Regarding ReKS4, its ML-estimated E_g is 1.73 eV.
Regarding Ag3VSSe3, its ML-estimated E_g is 1.35 eV.
Regarding In0.19Ga1.81O3, its ML-estimated E_g is 4.14 eV.
Regarding BeCa2SeO6, its ML-estimated E_g is 4.32 eV.
Regarding LuAg3Te3, its ML-estimated E_g is 1.04 eV.
Regarding Zn0.57Cd0.43Se, its ML-estimated E_g is 2.29 eV.
Regarding In0.93Ni0.07TaO4, its ML-estimated E_g is 4.27 eV.
Regarding Ba2Cu2ZrS3.5Se1.5, its ML-estimated E_g is 1.10 eV.
Regarding Ge2CeO6, its ML-estimated E_g is 2.31 eV.
Regarding YMoO5, its ML-estimated E_g is 2.01 eV.
Regarding RbDy6Sb6Ir2, its ML-estimated E_g is 0.30 eV.
Regarding Ga2Na2GeO6, its ML-estimated E_g is 4.52 eV.
Regarding MoPr3O6Br3, its ML-estimated E_g is 2.76 eV.
Regarding V2Nb2SrS11, its ML-estimated E_g is 0.77 eV.
Regarding YbP3Sb4O12, its ML-estimated E_g is 0.45 eV.
Regarding Pb0.84Sr0.16S, its ML-estimated E_g is 1.43 eV.